Surrogate-model predictions

We ran estimated HSE06 on a Si atom occupying an Al lattice site paired with a Li atom occupying an Al lattice site in corundum (alumina) and found that its binding energy for Li_Al (q = -2) + Si_Al (q = -1) → (Li_Al-Si_Al) (q = -3) (positive means attraction) is -0.32 eV. We ran ML-predicted HSE06 on Na at an interstitial site paired with substitutional F in cubic diamond (carbon) and found that its binding energy for neutral defects (positive means attraction) is 5.26 eV. We ran ML-estimated HSE06 on As on Ge's site next to interstitial Co in diamond-cubic Ge [Fd-3m] and found that its binding energy for As_Ge (q = +1) + Co_i (q = +1) + 2 e⁻ → (As_Ge-Co_i) (q = 0) (positive means attraction) is -0.08 eV. We ran ML-predicted HSE06 on H at an interstitial site paired with a S atom occupying an O lattice site in bixbyite indium oxide and found that its binding energy for Fermi level at the host's own trapped hole's level (positive means attraction) is -1.63 eV.